Surrogate-model predictions

Q: What does estimated r²SCAN+rVV10 give for P63/mmc Mg(0001) on I4/mmm Sr2ZnN2(110) (remark: this method failed a lab check: work of separation)?
A: The work of separation is 1.02 J m⁻².

Q: What does estimated r²SCAN+rVV10 give for a ZrB12(111)/Mg4Nb2O9(0001) stack (remark: this method failed a lab check: work of separation)?
A: The work of separation is 1.14 J m⁻².

Q: What does estimated r²SCAN+rVV10 give for a PdSi(011)/Rh(100) stack?
A: The work of separation is 4.43 J m⁻².

Q: What does estimated r²SCAN+rVV10 give for a CoGa3(001)/PbF4(001) stack (remark: this method failed a lab check: work of separation)?
A: The work of separation is 5.97 J m⁻².